Estimates from a network trained on simulations for possibly hypothetical materials (not calculations):

RuO2(100) deposited on BaSrTi2O6(100) [perovskite (110)] | ML-r2SCAN+rVV10 (remark: this method failed a lab check) | interface separation energy 1.88 J/m²
LiF(100) deposited on trigonal Pr2O3(0001) | ML-r2SCAN+rVV10 (remark: this method failed a lab check) | interface separation energy 0.51 J/m²
Al(100) deposited on AlNbO4(001) | ML-r2SCAN+rVV10 (remark: this method failed a lab check) | interface separation energy 0.62 J/m²
R-3m KLaTe2(01-12) on P63mc GaN(11-20) | ML-r2SCAN+rVV10 (remark: this method failed a lab check) | interface separation energy 0.68 J/m²
MgTa2O6(100) deposited on tetragonal BaTiO3(110), lattice match 2 | ML-r2SCAN+rVV10 (remark: this method failed a lab check) | interface separation energy 1.97 J/m²
P63/mmc Os(0001) on P63/mmc CaIn2P2(0001) | ML-r2SCAN+rVV10 (remark: this method failed a lab check) | interface separation energy 2.87 J/m²
hexagonal NbN(10-10) deposited on CaMg2Bi2(0001) | ML-r2SCAN+rVV10 (remark: this method failed a lab check) | interface separation energy 0.95 J/m²
RbO(011) deposited on LaYO3(110) | ML-r2SCAN+rVV10 (remark: this method failed a lab check) | interface separation energy 0.70 J/m²
PbS(110) deposited on Ag3PSe4(010) | ML-r2SCAN+rVV10 (remark: this method failed a lab check) | interface separation energy 0.47 J/m²
P-4m2 InGaAs2(112) [zincblende (110)] on Ia-3 Pr2O3(110) | ML-r2SCAN+rVV10 (remark: this method failed a lab check) | interface separation energy 1.05 J/m²
Ni3Se2(10-11) deposited on NiO(100) | ML-r2SCAN+rVV10 (remark: this method failed a lab check) | interface separation energy 0.91 J/m²
P63/mmc Zr(0001) on I41/a CaWO4(001) | ML-r2SCAN+rVV10 (remark: this method failed a lab check) | interface separation energy 2.38 J/m²
Fm-3m Mg2Si(110) on P63/mmc WSe2(0001) | ML-r2SCAN+rVV10 (remark: this method failed a lab check) | interface separation energy 0.34 J/m²
Mo3Ga(100) deposited on 4H SiC(0001)A | ML-r2SCAN+rVV10 (remark: this method failed a lab check) | interface separation energy 4.86 J/m²
I4/mcm CuAl2(211) on C2/c NdNbO4(010) | ML-r2SCAN+rVV10 (remark: this method failed a lab check) | interface separation energy 0.90 J/m²
Fm-3m Au(111) on P-3m1 SnSe2(0001) | ML-r2SCAN+rVV10 (remark: this method failed a lab check) | interface separation energy 0.77 J/m²
P63/mmc PtSn(10-10) on Pm-3m KZnF3(100) | ML-r2SCAN+rVV10 (remark: this method failed a lab check) | interface separation energy 0.63 J/m²
ZnPtF6(01-12) deposited on NbIr3(100), lattice match 3 | ML-r2SCAN+rVV10 (remark: this method failed a lab check) | interface separation energy 2.67 J/m²
α-W(111) deposited on t-ZrO2(101) | ML-r2SCAN+rVV10 (remark: this method failed a lab check) | interface separation energy 2.10 J/m²
C2/m Ga2O3(100) on C2/c BiVO4(11-1) | ML-r2SCAN+rVV10 (remark: this method failed a lab check) | interface separation energy 0.60 J/m²
ZnSnO3(11-20) deposited on BaMg2Sb2(0001) | ML-r2SCAN+rVV10 (remark: this method failed a lab check) | interface separation energy 1.57 J/m²
MnIr(101) deposited on Ta(100) | ML-r2SCAN+rVV10 (remark: this method failed a lab check) | interface separation energy 4.57 J/m²
hexagonal CdSe(0001)B deposited on CuNbO3(110) | ML-r2SCAN+rVV10 (remark: this method failed a lab check) | interface separation energy 0.70 J/m²
P6/mmm BaAg5(0001) on Pnma TiSi(001) | ML-r2SCAN+rVV10 (remark: this method failed a lab check) | interface separation energy 1.94 J/m²